{"compound": "CdMgGe2O6", "space_group": "Cmcm, No. 63", "system": "temperature: 300 K", "method": "ML-r²SCAN", "lattice thermal conductivity κ_pure of isotopically pure material [W m⁻¹ K⁻¹]": 3.9}
{"compound": "AlScAsN", "space_group": "P3121, No. 152", "system": "temperature: 300 K", "method": "ML-r²SCAN", "lattice thermal conductivity κ_pure of isotopically pure material [W m⁻¹ K⁻¹]": 8.4}